Crystal  Symmetry  Method  net spin moment [μ_B/atom]
InV$_{2}$Br$_{6}$  P$\bar{3}$1m  ML-r²SCAN  0.503
RaHfN$_{2}$  R$\bar{3}$m  ML-r²SCAN+rVV10  0.000
Mg4Te3S  Cmmm  ML-r²SCAN+rVV10  0.000
Zn$_{3}$Ir$_{4}$PdPt$_{23}$  C2/m  ML-r²SCAN  0.001